Machine-learning estimates for real and hypothetical materials (not simulated directly)

## silver-titanium-germanium-phosphorus amorphous alloy (39 at.% Ag, 28 at.% Ti, 18 at.% Ge and 15 at.% P)
ML-r2SCAN with HSE06's shift results
remark: a learned potential made the glass; this method failed a lab check
estimated Tauc gap: 2.08 eV

## a-Si24.8Nb5B3.3O66.9
ML-r2SCAN with HSE06's shift results
remark: a learned potential made the glass; this method failed a lab check
estimated Tauc gap: 5.10 eV

## a-La25.3Zr16.9O30.1N27.8
ML-r2SCAN with HSE06's shift results
remark: a learned potential made the glass; this method failed a lab check
estimated Tauc gap: 2.93 eV

## amorphous germanium-tellurium-sulfur (51 at.% Ge, 40 at.% Te and 9 at.% S)
ML-r2SCAN with HSE06's shift results
remark: a learned potential made the glass; this method failed a lab check
estimated Tauc gap: 0.38 eV

## amorphous germanium-antimony-selenium (10 at.% Ge, 8 at.% Sb and 82 at.% Se)
ML-r2SCAN with HSE06's shift results
remark: a learned potential made the glass; this method failed a lab check
estimated Tauc gap: 1.50 eV

## a-Bi18.3Zr15.1Ta2.5O64
ML-r2SCAN with HSE06's shift results
remark: a learned potential made the glass; this method failed a lab check
estimated Tauc gap: 3.61 eV

## amorphous titanium-germanium-selenium (59 at.% Ti, 21 at.% Ge and 20 at.% Se)
ML-r2SCAN with HSE06's shift results
remark: a learned potential made the glass; this method failed a lab check
estimated Tauc gap: 2.78 eV

## amorphous zirconium-indium-silicon-selenium (28 at.% Zr, 6 at.% In, 25 at.% Si and 41 at.% Se)
ML-r2SCAN with HSE06's shift results
remark: a learned potential made the glass; this method failed a lab check
estimated Tauc gap: 1.81 eV

## amorphous silicon-tellurium-selenium (39 at.% Si, 32 at.% Te and 29 at.% Se)
ML-r2SCAN with HSE06's shift results
remark: a learned potential made the glass; this method failed a lab check
estimated Tauc gap: 1.65 eV

## amorphous germanium-antimony-selenium-sulfur (4 at.% Ge, 32 at.% Sb, 51 at.% Se and 13 at.% S)
ML-r2SCAN with HSE06's shift results
remark: a learned potential made the glass; this method failed a lab check
estimated Tauc gap: 1.49 eV

## amorphous As13Te47Se40
ML-r2SCAN with HSE06's shift results
remark: a learned potential made the glass; this method failed a lab check
estimated Tauc gap: 0.77 eV

## amorphous arsenic-antimony-tellurium (42 at.% As, 8 at.% Sb and 50 at.% Te)
ML-r2SCAN with HSE06's shift results
remark: a learned potential made the glass; this method failed a lab check
estimated Tauc gap: 0.66 eV

## amorphous germanium-arsenic-tellurium (12 at.% Ge, 11 at.% As and 77 at.% Te)
ML-r2SCAN with HSE06's shift results
remark: a learned potential made the glass; this method failed a lab check
estimated Tauc gap: 0.62 eV

## a-Si20.5Al9.9Ga4.2B3.4O52.2N9.9
ML-r2SCAN with HSE06's shift results
remark: a learned potential made the glass; this method failed a lab check
estimated Tauc gap: 5.38 eV

## a-Si27.5Mg5.6Ge2.1O64.8
ML-r2SCAN with HSE06's shift results
remark: a learned potential made the glass; this method failed a lab check
estimated Tauc gap: 5.98 eV

## a-Zr17.81Ta12.5Te0.94O68.75
ML-r2SCAN with HSE06's shift results
remark: a learned potential made the glass; this method failed a lab check
estimated Tauc gap: 4.73 eV